Properties predicted by machine learning for possibly hypothetical materials (not calculations):

Within ML-DFT-r2SCAN, Rh$_3$Zn$_2$Te (space group Cmmm, #65) is found to have a Debye temperature (Θ$_D$) of 308 K.
Sr$_6$Ru$_2$ON$_6$ (space group R$\bar{3}$, #148) was studied in ML-DFT-r2SCAN, where its Debye temperature (Θ$_D$) equals 364 K.